Estimates, from a fitted model

# ML-estimated formation enthalpy [eV/atom]; ML-estimated volume per atom [Å³]
Y2.9Th0.1Fe5O12 = -2.6 11.90